Estimates, from a fitted model

Each compound, then its ML-estimated maximum zone-centre phonon frequency [cm-1]
KNiSe5 = 288
B0.2Si0.8 = 700
Mg5CrRuCN8 = 1486
Ca2CoMoO6 = 785
NbTe3O8 = 885
CuCdO2 = 534
SrVS3 = 390
Zn2CdIn2S6 = 381
NaSr2ClO6 = 904
Sm4Cu5Ge6 = 242
LuSeBrO3 = 798
KCdSiO3F = 1007
Hg0.89Cd0.11Te = 152
ordered Mg0.5Zn0.5F2 = 556
Mg2As1.93P0.07O7 = 1051
CsGa(NH2)4 = 3282